ML-r2SCAN predicts that a dilute Al solute in Ga in Fm-3m has a solution enthalpy referenced to the pure solute element of 0.20 eV.
ML-r2SCAN with HSE06's shift gives amorphous Ti–As–Se (22 at.% Ti, 23 at.% As and 55 at.% Se) (remark: a learned potential made the glass; this method failed a lab check) a predicted Tauc gap energy E_T of 1.50 eV.
ML-r2SCAN with HSE06 band edges gives a La2Ni3/AlGaN2(0001) Schottky junction (remark: this method failed a lab check) an n-SBH of 0.85 eV.
ML-r2SCAN+rVV10 with HSE06 band edges gives cubic GeTe(100) grown on cubic ZnS(110) a barrier height for holes going from the film to the substrate of 1.94 eV.
ML-r2SCAN+rVV10 predicts that the bcc W(111)/Na2Te(111) interface (remark: this method failed a lab check) has an interface separation energy of 1.14 J/m².
ML-r2SCAN predicts that La2GaSi2 in P4/nbm, tetragonal has a shear modulus of elasticity of 38.9 GPa.
ML-r2SCAN predicts that Ba2Mo6As5 in I4/mmm, tetragonal has a shear modulus of elasticity of 38.1 GPa.
ML-r2SCAN+rVV10 predicts that amorphous GaZrZnOx (Ga:Zr:Zn = 47:31:22) (remark: a learned potential made the glass) has a density ρ of 5.32 g cm⁻³.
ML-r2SCAN with HSE06 band edges gives a native Ba interstitial in BaTh4(PO4)6 in R-3, rhombohedral (in the growth regime where the defect forms most readily) (remark: further charges may be stable) a defect formation energy at mid-gap of 1.29 eV.
ML-r2SCAN gives a (011)-oriented GeOSe surface in P21/c, monoclinic a surface energy per unit area of 0.22 J/m².
ML-HSE06 + SOC predicts that In0.125Al0.0625Ga0.8125As/In0.375Ga0.625As0.9375P0.0625 on GaAs(001) (remark: this method failed a lab check) has a barrier height for electrons going from the first layer to the second layer of -0.21 eV.
ML-HSE06 + SOC predicts that CdS0.75Se0.25/In0.0625Al0.9375As on MgS0.5Se0.5(110) (remark: this method failed a lab check) has a barrier height for holes going from the first layer to the second layer of -0.84 eV.
ML-r2SCAN on a learned potential's paths predicts that interstitial Mo (Mo(i)) diffusion in K5Mo4SbO16 in C2/c, monoclinic (ion charge: 2, path: the easiest) has a migration energy barrier of 1.19 eV.
ML-r2SCAN+rVV10 gives BeNb2HgI7Cl7 in C2/c, monoclinic a predicted band-gap energy of 1.22 eV.
an ML model of a learned potential gives amorphous Ge–Sb–Se (32 at.% Ge, 9 at.% Sb and 59 at.% Se) a density ρ of 4.56 g cm⁻³.
ML-r2SCAN gives Ca5MgWO6F6 in P1, triclinic a shear modulus of elasticity of 49 GPa.
ML-r2SCAN with HSE06 band edges predicts that a Li atom occupying a Cd lattice site in cadmium silicon phosphide in I-42d, tetragonal (in the growth regime where the defect forms most readily) (remark: further charges may be stable) has a defect formation energy at mid-gap of 0.21 eV.
ML-r2SCAN+U gives RbScO2 in Pna21 a bulk modulus B_0 of 47.2 GPa.
ML-r2SCANh predicts that C13H10N4S in C2/c, monoclinic has a high-frequency dielectric constant ε_∞ of 3.15.
ML-r2SCAN predicts that Fe3Ru4 in C2/m, monoclinic has a bulk modulus B_0 of 229 GPa.
ML-r2SCAN, quasi-harmonic to first order predicts that Zr4Cu3 in I4/mmm, tetragonal has an α_V/3 at 300 K (r2SCAN) of 9.6 ppm/K.
ML-r2SCAN gives V3NiB3 in Cmcm an intrinsic resistivity at 300 K of 32.8 μΩ·cm.
ML-r2SCAN gives LaEu4AlIr2O12 in C2/m, monoclinic a predicted band-gap energy of 0.00 eV.
ML-RPBE predicts that a (0001)-oriented Na2Ir3As surface in R-3m, rhombohedral has a RPBE-calculated hydrogen adsorption energy ΔE_H* of -0.52 eV.
ML-HSE06 + SOC gives HgMgTe (Hg fraction 0.625)/HgCdTe (Hg fraction 0.5625) on CdTe(001) (remark: this method failed a lab check) a barrier height for electrons going from the first layer to the second layer of -0.26 eV.
ML-HSE06 gives ZrHSeCl in R3m, rhombohedral a predicted band-gap energy of 2.58 eV.
ML-r2SCAN gives a (010)-oriented disodium cyanamide surface in C2/m, monoclinic (from the bulk band edges) a valence band maximum below the vacuum level of 4.57 eV.
ML-r2SCAN predicts that YPtGe2 in Immm, orthorhombic has a formation enthalpy of -0.92 eV/atom.
ML-r2SCAN with HSE06 band edges gives Cu on V's site in V2O5 in C2/c (in the growth that favours it most) (remark: further charges may be stable) a defect formation energy at mid-gap of 3.17 eV.
an ML model of the study of adsorption in HSE06+D4 (starting from r2SCAN+rVV10's structures) gives a (01-12)-oriented PdSnCl6 surface in R-3, rhombohedral a HSE06-D4 adsorption energy of CO of -0.38 eV.
ML-r2SCAN predicts that Ba8Au5Ge in I-4, tetragonal has an ω_p of 1.50 eV.
ML-r2SCAN+rVV10 with HSE06 band edges predicts that a Mg atom occupying a B lattice site in B7AlSb8 in F-43m, cubic (remark: further charges may be stable) has a (0/-) acceptor level above the valence band of 0.09 eV.